ML-r2SCAN predicts that a V(Sr)[0] center in CaSr₂GaO₄Br in I4/mcm, No. 140 (under strontium-rich conditions) has a formation enthalpy of 8.95 eV.

ML-r2SCAN gives a neutral N vacancy in MnZrN2 in P-3m1 (N-rich) a formation enthalpy of 1.91 eV.

ML-r2SCAN gives a V(La)[0] center in SrLaPt in Pnma, No. 62 (under lanthanum-rich conditions) a formation enthalpy of 1.53 eV.

ML-r2SCAN predicts that a V(Cu)[0] center in Ca₆Cu₂B in P2₁/c, No. 14 (under copper-rich conditions) has a formation enthalpy of 0.42 eV.

ML-r2SCAN+U gives a v(V)[0] center in Mg₂VO₃ in Immm, No. 71 (under vanadium-rich conditions) a formation enthalpy of 1.11 eV.

ML-r2SCAN predicts that a V(Ga)[0] center in HfGa₈C₇ in R3m, No. 160 (under gallium-rich conditions) has a formation enthalpy of 2.27 eV.

ML-r2SCAN gives a neutral Lu vacancy in LuSn3 in Pm-3m (Lu-rich) a formation enthalpy of 1.08 eV.

ML-r2SCAN predicts that a neutral O vacancy in Ba5P4O15 in P-3m1 (O-rich) has a formation enthalpy of 4.76 eV.

ML-r2SCAN gives a V(Nd)[0] center in NdScSi in I4/mmm, No. 139 (under neodymium-rich conditions) a formation enthalpy of 3.42 eV.

ML-r2SCAN predicts that a V(Pt)[0] center in CoIrPt₆ in I4/mmm, No. 139 (under platinum-rich conditions) has a formation enthalpy of 1.19 eV.

ML-r2SCAN predicts that a V(O)[0] center in AlZnP₅Pb₆O₂₀ in Pnma, No. 62 (under oxygen-rich conditions) has a formation enthalpy of 4.31 eV.

ML-r2SCAN gives a V(Pd)[0] center in La₁₂MnPd₃Ru₆Pt₃ in Fdd2, No. 43 (under palladium-rich conditions) a formation enthalpy of 1.59 eV.

ML-r2SCAN predicts that a V(Se)[0] center in Sr₂CuWSe₆ in I4/m, No. 87 (under selenium-rich conditions) has a formation enthalpy of 0.65 eV.

ML-r2SCAN gives a V(O)[0] center in Y(TeO₃)F in P2₁/m, No. 11 (under oxygen-rich conditions) a formation enthalpy of 3.22 eV.

ML-r2SCAN predicts that a V(Fe)[0] center in Fe₃Co in P6₃/mmc, No. 194 (under iron-rich conditions) has a formation enthalpy of 1.64 eV.

ML-r2SCAN predicts that a V(Ga)[0] center in Cu₆AuGa₂ in Immm, No. 71 (under gallium-rich conditions) has a formation enthalpy of 1.10 eV.